Task: estimate the ML-r²SCAN with HSE06 band edges result for Sc5Sn3 on a Ge (001) substrate (remark: this method failed a lab check).
Answer: n-type barrier height 0.32 eV

Q: What does ML-r²SCAN with HSE06 band edges give for YB2 on InGaP2(110) (remark: this method failed a lab check)?
A: The n-type barrier height is 0.79 eV.

Q: What does ML-r²SCAN with HSE06 band edges give for TiZn3 on AlN(0001) (remark: this method failed a lab check)?
A: The n-type barrier height is 2.63 eV.

Task: estimate the ML-r²SCAN with HSE06 band edges result for ScSb on a Ge (111) substrate (remark: this method failed a lab check).
Answer: n-type barrier height 0.35 eV

Task: estimate the ML-r²SCAN with HSE06 band edges result for V2C on a Si (111) substrate, with segregated Pt (remark: this method failed a lab check).
Answer: n-type barrier height 0.60 eV

Q: What does ML-r²SCAN with HSE06 band edges give for RhPb2 on a 6H-SiC (000-1) substrate (remark: this method failed a lab check)?
A: The n-type barrier height is 1.18 eV.

Q: What does ML-r²SCAN with HSE06 band edges give for VIr on a GaAs (001) substrate (remark: this method failed a lab check)?
A: The n-type barrier height is 0.60 eV.

Q: What does ML-r²SCAN with HSE06 band edges give for TaSn2 on a H-terminated diamond (111) substrate (remark: this method failed a lab check)?
A: The n-type barrier height is 4.90 eV.